CuFe4ZnGe4 (space group P4/mmm, tetragonal) by ML-DFT (r2SCAN) => resistivity at 300 K 44.1 μΩ cm
Cu8Se7S (space group Cmmm) by ML-G0W0 with spin-orbit coupling => predicted band gap 0.24 eV
Be2LiBO4 (space group I-42m, tetragonal) by ML-DFT (r2SCAN) (remark: without LO-TO splitting) => highest zone-center phonon 986 cm-1
indium(II) sulfide (space group P63/mmc, hexagonal) by ML-r²SCAN and r²SCAN+rVV10 => electronic permittivity 6.32
a-ITO (Sn:In = 73:27) by ML-r²SCAN with HSE06's shift (remark: a learned potential made the glass; this method failed a lab check) => predicted Tauc gap 2.13 eV
Nb2HfSi2 (space group P4/mbm, tetragonal) by ML-DFT (r2SCAN) => resistivity at 300 K 25.2 μΩ cm
zirconium oxide (space group Pa-3, cubic), (1 1 1)-oriented surface by an ML model of the study of adsorption in HSE06+D4 (starting from r²SCAN's structures) => adsorption energy of H by HSE06+D4 0.84 eV
BiOI monolayer/WSi2(110) by ML-r²SCAN+rVV10 => unrelaxed work of separation 0.60 J/m²